# Surrogate-model predictions for materials that may not exist (not simulated directly)

With ML-r2SCAN, we obtain for Ca3Au3Ga8 in C2/m an estimated band gap E$_{g}$ of 0.0 eV.